Predictions of a model fitted to DFT for real and hypothetical materials (not first-principles results).

When Ti3MoMn2 (P-3m1) is calculated with ML-DFT-r2SCAN, the ΔEf is -0.07 eV per atom.
We ran ML-DFT-r2SCAN on BaSnSi₂O₆ (No. 63) and found that its electron effective mass is 0.86 m0.